According to ML-r2SCAN with HSE06 band edges, Ni on Ta's site in Ba4Ta2O9 (space group P63/m) (remark: further charges may be stable) has a (0/1-) CTL above the VBM of 1.6 eV.
According to ML-r2SCAN, a neutral Rh vacancy defect in Rh2MgGe (space group Fm-3m, cubic) (in the rhodium-rich limit) has a defect formation energy of 0.8 eV.
At the ML-r2SCAN level, an OsPt/a-Al2O3 gate stack (remark: a learned potential made the glass) shows an unrelaxed work of adhesion of 1.4 J/m^2.
According to ML-r2SCAN+rVV10, glassy P2O5-doped TeO2 (8.1 mol% P2O5) (remark: a learned potential made the glass) has an elastic modulus of 47 GPa.
According to ML-r2SCAN, GdHo3O6 (space group R-3, rhombohedral) has an average lattice thermal conductivity κL at 300 K without isotope scattering (Boltzmann transport equation, r2SCAN) of 11 W/m·K.
According to ML-r2SCAN+rVV10, the Mo-terminated SrMoO3(001) (cubic perovskite type)–Rh(001) interface (remark: this method failed a lab check) has a separation work of 2.9 J/m^2.
At the ML-r2SCAN level, the (0001) face of Mg2PrP2 (space group P-3m1, trigonal) shows an E_vac − EF of 2.4 eV.
At the ML-r2SCAN level, the (201) face of InCa3P3 (space group Pnma, orthorhombic) (from the bulk band edges) shows an ionization energy of 3.4 eV.
According to ML-r2SCAN, an amorphous SiO2/HfO2 gate stack with 75% Dy–25% Nd oxide dipole layer (remark: a learned potential made the glass; this method failed a lab check; the HfO2 is largely crystalline) has a change in threshold voltage of -0.44 V.
According to ML-r2SCAN, amorphous Si70Sc26Ti4 oxide (remark: a learned potential made the glass) has a formation energy per atom of -3.1 eV per atom.
According to ML-r2SCAN, CdTm3N (space group Pm-3m, cubic) (remark: 4f levels left out) has a predicted energy band gap of 0.0 eV.
At the ML-r2SCAN level, the indium–platinum anti-site defect pair in In18Cr2Pt3 (space group Fd-3m, cubic) (charge: 0) shows a close anti-site pair energy of 1.6 eV.
At the ML-r2SCAN level, the (20-1) face of Rh5CuZrMg8 (space group Cm, monoclinic) shows an E_vac − EF of 3.7 eV.
At the ML-r2SCAN level, Ga2Sc (space group Cmmm, orthorhombic) shows a shear modulus of 57 GPa.
At the ML-HSE06 + SOC level, the interface of In0.6875Ga0.3125As0.875Sb0.125 with AlSb0.8125As0.1875, coherently strained to (001)-oriented In0.625Al0.375Sb (remark: this method failed a lab check) shows a band offset VBM(first layer) − VBM(second layer) of 0.2 eV.
At the ML-r2SCAN with HSE06 band edges level, a Ga interstitial in Ga3Y7S6N6 (space group P-1, triclinic) (remark: further charges may be stable) shows a (1+/0) CTL above the VBM of 2.6 eV.